Estimates, from a fitted model

Columns: ML-estimated fundamental band gap [eV]; ML-estimated bulk modulus [GPa]
CsBa2Ta2.1Nb0.9S10 is 1.5 36.5
Al0.408In0.06Ga1.46S0.072O3 is 5.2 172
Mg3Zn2SeO4 is 3.7 106
S0.81Cd0.19O2 is 4.3 19.4
GePt2Se5 is 1.0 42.6
TlTaSe3 is 0.43 33.3
KZn2BBr2S3 is 4.8 19.2
AgBi3(ClO2)2 is 2.5 52
Ni0.95Pb0.05O is 3.5 186
WSe1.96Te0.0194Bi0.0006 [P63/mmc] is 1.5 51
CdGe0.6C0.4O3 is 4.2 112
SrSi2N2O2 is 5.3 112
Sr2ZnTeS6 is 2.2 43.0
SnO1.2Se0.8 is 1.7 72
GeH3I is 4.6 8.1
Pb0.9Sn0.1Te0.5Se0.35S0.15 is 0.23 45.8
ErIO is 4.5 41.5
Ba0.85Sn0.15Nb2O6 is 3.4 111
In2Cu6Sn3Hg4Se16 is 0.69 51
Cs3Bi0.28Sb1.72Cl9 is 2.9 13.8
Tl4SnH6 [Pbam] is 1.8 18.3
La5Bi2Te9Cl3 is 0.65 44.1
lutetium bromide (LuBr3) is 5.3 17.7
Cr0.9V0.1SnTe3 [R-3] is 0.15 33.4